Estimates, from a fitted model

Columns: ML-estimated Debye temperature Θ_D [kelvin]; ML-estimated energy of formation [eV/atom]; ML-estimated thermal conductivity [W/(m K)]; ML-estimated volume per atom [Å³]
Na0.9Ba0.1: 148, -0.02, 41, 43
Os$_{0.9073}$Rh$_{0.0927}$ (Fm$\bar{3}$m): 462, -0.02, 80, 14.0
Zr$_2$Ni$_{0.56}$Fe$_{0.44}$: 230, -0.30, 6.7, 18.7
Fe$_{2.64}$Ge$_{0.25}$As$_{0.75}$Te$_2$: 219, -0.19, 2.2, 19.4
Ga0.75Zn0.25: 291, -0.05, 55, 18.6
Au0.8Pt0.2Eu2: 134, -0.66, 1.7, 33
Ca$_2$Cu$_2$Ni(SeO)$_2$: 254, -1.53, 2.0, 15.4
FeCoSiPd: 364, -0.38, 27, 12.4